These calculated values have been blurred a little, so none is exact

At the approximate HSE06 level, the V_O defect in the first coordination shell of the N_O substitutional defect in cubic Y2O3 shows an energy of the +1/0 transition below the conduction band bottom of 1.93 eV.

At the approximate HSE06 level, lanthanum in place of one hafnium atom paired with a magnesium atom occupying a hafnium site in HfZrO4 (space group Pc) (an ordered alloy) (remark: the host may rearrange around La_Hf–Mg_Hf(+2); the host may rearrange around La_Hf–Mg_Hf(+1)) shows a distance of the +2/+1 level below the conduction band of 5.43 eV.

According to approximate r2SCAN, the 0 state of Pt interstitial in SiC (space group P63mc) (4H) has a diffusion barrier (within the (0 0 1) plane) of 0.74 eV.

At the approximate HSE06 level, the F_O-Y_Hf pair in monoclinic HfO2 shows a Fermi-level-dependent binding energy at mid-gap of 0.64 eV.

According to approximate HSE06, a nearest-neighbor pair of Ti substituting for Ga and N replacing an O atom in β-Ga2O3 has a E(+1/0) − E_VBM of 2.27 eV.

At the approximate HSE06 level, P substituting for N directly beside a single Ga interstitial in wurtzite GaN (space group P63mc) shows a binding energy associated with P_N(0) + Ga_i(+1) → P_N–Ga_i(+1) of 0.58 eV.

According to approximate HSE06, nitrogen at an oxygen site next to a missing aluminum atom in α-Al2O3 (space group R-3c) (remark: N_O–v_Al can rearrange into a lower defect) has a ε(0/-1) − E_V of 2.42 eV.

At the approximate HSE06 level, Se occupying one As site directly beside B occupying one Ga site in zinc-blende GaAs (space group F-43m) shows a binding energy at E_F = the conduction band's bottom of -0.4 eV.